Machine-learning estimates, not calculations

monoclinic HfO2 (P21/c), Y_Hf substitutional defect next to Se substituting for O by ML-predicted HSE06 (remark: shallow levels aren't counted) => transition level above valence band (+7/+5) 0.53 eV
bixbyite In2O3 (Ia-3), vacancy on the In sublattice directly beside Ta occupying one In site by estimated HSE06 (remark: shallow levels aren't counted) => (+3/+2) level measured from the valence band maximum 0.15 eV
cubic Y2O3 (Ia-3), substitutional P on the O site and N at a site normally held by O on neighbouring sites by ML-HSE06 (remark: shallow levels aren't counted) => transition level above valence band (+1/0) 3.11 eV
diamond cubic Si, Re at a Si site beside N on the Si site by estimated HSE06 (remark: shallow levels aren't counted) => +1/0 charge-state transition energy above the VBM 0.77 eV
rutile SnO2, nearest-neighbour pair of a single Sn vacancy and Si occupying one Sn site by ML-estimated HSE06 (remark: shallow levels aren't counted) => +1/0 thermodynamic level (from VBM) 0.92 eV
3C-SiC (F-43m), B on the C sublattice with Ga occupying one C site as its nearest neighbour by ML-estimated HSE06 (remark: shallow levels aren't counted) => transition level above valence band (0/-1) 1.42 eV
monoclinic ZrO2, nearest-neighbor pair of tungsten replacing a zirconium atom and sodium replacing a zirconium atom by ML-estimated HSE06 (remark: shallow levels aren't counted) => -2/-3 ionization level above the VBM 4.22 eV
zinc-blende GaAs (F-43m), complex of substitutional tungsten on the gallium sublattice and an extra, interstitial lithium atom by ML-estimated HSE06 (remark: shallow levels aren't counted) => +1/0 ionization level above the VBM 0.91 eV
h-BN, W_B substitutional defect paired with substitutional Zr on the B site at nearest-neighbour distance by ML-HSE06 (remark: shallow levels aren't counted) => transition level above valence band (+3/+2) 0.81 eV
HfSiO4 (I41/amd), Ni substituting for Si directly beside the Hf-on-Si substitution by estimated HSE06 (remark: shallow levels aren't counted) => thermodynamic 0/-1 level above the valence band 2.16 eV
hexagonal La2O3 (P-3m1), Sb_La-Li_i pair by ML-predicted HSE06 (remark: shallow levels aren't counted) => transition level above valence band (+3/+1) 2.85 eV
rutile TiO2 (P42/mnm), Li_Ti substitution next to strontium at a titanium site by surrogate HSE06 (remark: shallow levels aren't counted) => -3/-5 level relative to the VBM 1.21 eV
wurtzite AlN (P63mc), Si on Al's site next to Sn on Al's site by ML-HSE06 (remark: shallow levels aren't counted) => transition level above valence band (0/-2) 5.42 eV
HfZrO4 (Pc), Na_i defect adjacent to the P_Zr substitutional defect, an ordered alloy by ML-predicted HSE06 (remark: shallow levels aren't counted) => transition level above valence band (0/-2) 4.69 eV